Estimated by a model fitted to DFT

Crystal & Space group & Case & Functional & Binding energy of the complex (positive if bound) for K$_\text{i}^{-}$ + N$_\text{i}^{-}$ ⇌ (K$_\text{i}$–N$_\text{i}$)$^{2-}$ [eV] \\
\hline
HfO2 & Pca21 & interstitial K next to interstitial N & ML-estimated HSE06 & 0.46 \\